Surrogate-model predictions

Formula; Functional; Separation work [J/m^2]
MgPd(110) [Pm-3m]/TiW(111) [Fd-3m] [bcc (111)] interface; ML-r²SCAN+rVV10; 2.8